These calculated values have been blurred a little, so none is exact

According to approximate HSE06, F on O's site next to N on O's site in cubic Sc2O3 (Ia-3) has an Eb for (F_O-N_O) (q = -2) formed from F_O (q = -1) + N_O (q = -1) (positive means attraction) of -0.43 eV. At the approximate HSE06 level, C on O's site next to La on Hf's site in HfO2 (Pca21) shows an Eb for (C_O-La_Hf) (q = -2) formed from C_O (q = -1) + La_Hf (q = -1) (positive means attraction) of -0.2 eV.